Properties predicted by machine learning for possibly hypothetical materials.

Crystal; Symmetry; Method; Result
TiAs2; P21/c; ML-r²SCAN; predicted band gap 0.00 eV
Bi2GeO5 (110) surface; C2/c; ML-r²SCAN; surface energy 0.46 J/m²
Sr5GaGe2 (100) surface; I4/mcm; ML-r²SCAN; surface energy 0.61 J/m²
RbK2BO3; Pmmn; ML-r²SCAN; mean electron mass 0.50 electron masses